Estimates for ideal, clean interfaces

ML-estimated r2SCAN+rVV10 run on InGaN₂(100) [wurtzite (11-20)]/NaCl(110) junction finished: work of separation = 0.7 J/m^2
ML-estimated r2SCAN+rVV10 run on NbRh₃(100)/CuAl(001) junction finished: work of separation = 4.32 J/m^2
ML-estimated r2SCAN+rVV10 run on TbMg(100)/CuInTe₂(001) junction (remark: this method failed a lab check: work of separation) finished: work of separation = 2.42 J/m^2
ML-estimated r2SCAN+rVV10 run on Pnma TiSi(210) on C2/m Hf2Te(100) finished: work of separation = 1.91 J/m^2
ML-estimated r2SCAN+rVV10 run on Pd(001) on TaB(101) (CrB structure) (remark: this method has passed no lab check, and failed one on pairs that react) finished: work of separation = 4.22 J/m^2
ML-estimated r2SCAN+rVV10 run on P-6m2 MoC(10-10) on Fm-3m NaBr(110) (remark: this method failed a lab check: work of separation) finished: work of separation = 0.45 J/m^2
ML-estimated r2SCAN+rVV10 run on TiB₂(0001)/InGaN₂(100) [wurtzite (11-20)] junction (remark: this method failed a lab check: work of separation) finished: work of separation = 4.59 J/m^2
ML-estimated r2SCAN+rVV10 run on Cu(100)/RbSmO₂(0001) junction (remark: this method failed a lab check: work of separation) finished: work of separation = 0.42 J/m^2